# Surrogate-model predictions for possibly hypothetical materials

crystal, symmetry, functional, remark, top optical phonon [cm⁻¹]
orthorhombic Ti7Ta4O24, Pmmm, ML-r2SCANh, without LO-TO splitting, 922
Sc5SeS5, C2/m, ML-DFT (r2SCAN), without LO-TO splitting, 333
triclinic K4ZnO3, P-1, ML-DFT (r2SCAN), without LO-TO splitting, 534
hexagonal WRu3, P63/mmc, ML-DFT (r2SCAN), without LO-TO splitting, 236